Estimates, from a fitted model

ML-estimated E_g [eV]:
SnNF (R-3m), 2.63
AlCdTeP, 2.14
CuGa0.72In0.28Te2, 1.20
Cs8P2Te, 1.17
Nb2Rb3Se12Tl, 1.44
Zn3YClO4, 3.77
GePbS2, 1.32
AgGaS1.5Se0.5, 2.44
Cs0.96Rb0.04BaF3, 9.77
CdBa2SeS6, 2.34
AlGe4S8, 2.73
GdSe2H5O8, 5.30
HgSnAgCuSe4, 0.61
Cs10H16Mg3, 4.00
CdAg2O6Mo2, 1.41
BiLiSe2, 0.21
Al0.59Ga0.41As, 2.13
Rb2ZrI4Br2, 2.24
Cu2GaO3 (Cc), 1.76
Fe3Mg5Pm2IO12, 2.07
MgSi0.2Ge0.8O3, 5.82
Te0.09In2Se2.91, 1.65
MgCu2Si0.2Sn0.8S4, 1.86
LaNaSe4 (P4/nbm), 1.67